{"compound": "V₃Ni₇Te₂(100)", "space_group": "P4̄m2, No. 115", "method": "ML-RPBE", "H adsorption energy (RPBE) [eV]": -0.50}
{"compound": "alpha-magnesium orthogermanate", "system": "N_O defect, optimal growth conditions for forming the defect", "method": "ML-r2SCAN with HSE06 band edges", "remark": "further charges may be stable", "defect formation enthalpy with the Fermi energy at midgap [eV]": 3.26}
{"compound": "Mg3Cd4Se2S5", "space_group": "P-1", "method": "ML-r2SCAN+rVV10", "bulk modulus B0 [GPa]": 56}
{"compound": "As5Sb2O12", "space_group": "I41/a", "method": "ML-DFT-r2SCAN", "ωp [eV]": 0.96}
{"compound": "β-Al₀.₇₅Ga₁.₂₅O₃/β-Al₀.₅In₀.₅GaO₃ heterojunction, coherently strained to (010)-oriented β-AlGaO₃", "method": "an ML model of a dielectric-dependent hybrid + SOC", "remark": "this method failed a lab check", "conduction band offset of β-Al₀.₅In₀.₅GaO₃ with respect to β-Al₀.₇₅Ga₁.₂₅O₃ [eV]": -1.02}
{"compound": "hafnium dioxide", "space_group": "P2₁/c, No. 14", "system": "Ag_Hf defect", "method": "ML-r2SCAN with HSE06 band edges", "remark": "further charges may be stable", "charge-state transition level (0/−1) referenced to the VBM [eV]": 1.31}
{"compound": "La₂WO₆", "space_group": "C2/c, No. 15", "method": "ML-DFT-r2SCAN", "estimated energy gap [eV]": 3.39}
{"compound": "monoclinic Ta₂Te₃(201̄) contact to orthorhombic RuAs₂(010)", "method": "ML-r2SCAN+rVV10 with HSE06 band edges", "remark": "this method failed a lab check", "ΦBn [eV]": 0.11}
{"compound": "a-As₅₄Se₂₈Ag₁₈", "method": "ML-r2SCAN+rVV10", "remark": "a learned potential made the glass", "formation energy [eV/atom]": 0.06}
{"compound": "Sr₂₂CuP₃₀(114)", "space_group": "Cmcm, No. 63", "method": "ML-DFT-r2SCAN", "work function φ [eV]": 3.30}
{"compound": "SrSi24Al4Ge2B24", "space_group": "P-42m", "method": "ML-DFT-r2SCAN", "estimated energy gap [eV]": 0.13}
{"compound": "interface between Pt₃In and a-HfO₂", "method": "ML-DFT-r2SCAN", "remark": "a learned potential made the glass", "unrelaxed work of separation [J/m2]": 1.27}
{"compound": "Be₃Si₆Ir₂Pd₂", "space_group": "P4̄m2, No. 115", "method": "ML-DFT-r2SCAN", "bulk modulus B0 [GPa]": 171}
{"compound": "ZrTa₂Al₄", "space_group": "I4/mmm, No. 139", "method": "ML-DFT-r2SCAN", "ωp [eV]": 2.51}
{"compound": "AgCuMgSiS₄", "space_group": "Pc, No. 7", "system": "V_Ag defect, optimal growth conditions for forming the defect", "method": "ML-r2SCAN+rVV10 with HSE06 band edges", "remark": "further charges may be stable", "defect formation enthalpy with the Fermi energy at midgap [eV]": -0.22}
{"compound": "LiThRh₂", "space_group": "P4/mmm, No. 123", "method": "ML-DFT-r2SCAN", "shear modulus of elasticity [GPa]": 36.3}